Machine-learning estimates, not calculations

With ML-predicted r²SCAN+rVV10, we obtain for La4Ti3O12(0001) covered by TiSi2(010) (Fddd) (remark: this method failed a lab check: work of separation) a work of separation of 1.09 J/m². With ML-predicted r²SCAN+rVV10, we obtain for I4/mmm TiGa3(101) on P-6m2 MoC(11-20) a work of separation of 3.54 J/m². With ML-predicted r²SCAN+rVV10, we obtain for Ir(110) covered by NbRh3(111) a work of separation of 5.13 J/m². With ML-predicted r²SCAN+rVV10, we obtain for SiC(111)B (F-43m) covered by IrGe4(0001) (remark: this method failed a lab check: work of separation) a work of separation of 3.11 J/m². With ML-predicted r²SCAN+rVV10, we obtain for Fm-3m DyH2(111) on Fm-3m Co(110) a work of separation of 2.52 J/m². With ML-predicted r²SCAN+rVV10, we obtain for Fm-3m Fe3Si(110) on Pm-3m SrTl(111) a work of separation of 1.74 J/m². With ML-predicted r²SCAN+rVV10, we obtain for SnO2(100) covered by Li2S(110) a work of separation of 0.83 J/m². Calculations on WSe2(0001) covered by hexagonal CdSe(0001)B with ML-predicted r²SCAN+rVV10 yield a work of separation of 0.33 J/m². Calculations on LaGa2(10-12) covered by Hf2Ge(101) with ML-predicted r²SCAN+rVV10 yield a work of separation of 2.18 J/m². Calculations on BeF2(10-10) covered by Ca2Ge(001) with ML-predicted r²SCAN+rVV10 yield a work of separation of 1.18 J/m². Calculations on ZnRh2O4(100) covered by RbH(100) with ML-predicted r²SCAN+rVV10 yield a work of separation of 1.85 J/m². Calculations on RbDyS2(0001) covered by Cs2S3(110) with ML-predicted r²SCAN+rVV10 yield a work of separation of 0.47 J/m².